README: all listed values are machine-learned estimates of what the stated method would give and should not be cited as calculations or measurements. Some random noise has been added.

Estimated minimum segregation energy (interface minus semiconductor interior, at the most favourable site) for one N atom in an interstitial position at the plane of contact between amorphous Ba0.8La0.2O1.1 and Si(001) (remark: an idealized interface; a learned potential made the glass) (ML-r2SCAN): -3.5 eV.
Modelling a substitutional Al atom in the first coordination shell of Sb on the Ge sublattice in germanium with ML-HSE06, one finds that the pairing energy (isolated neutral defects minus neutral pair, positive if bound) is 1.0 eV.
We consider a monovacancy with two P and one S substituted in its first shell in Ge (Fd-3m) (remark: all defects neutral), for which the ML-HSE06 cumulative binding energy is about 5.1 eV.
With the ML-HSE06 functional, the pairing energy (isolated neutral defects minus neutral pair, positive if bound) for the 1NN complex of a substitutional Cr atom with interstitial N in silicon works out to 2.3 eV.
Here the work of separation (relaxed separated slabs minus the joined interface, per unit area, with the impurity on its preferred side) for Au(001)/ζ-Fe2N-type W2C(101) with H impurities at 5.9e14 cm⁻² between film and substrate (remark: this method has passed no lab check, and failed one on pairs that react) is given by ML-r2SCAN+rVV10 as about 2.3 J/m².
The relaxed work of separation (cost per unit area of detaching the film, with the impurity on the more favourable face) obtained with ML-r2SCAN+rVV10 for LaB6(111) (calcium hexaboride structure) coated with Mg(0001), with F impurities at 1.3e15 cm⁻² at the boundary (remark: this method has passed no lab check, and failed one on pairs that react) is 0.72 J/m².
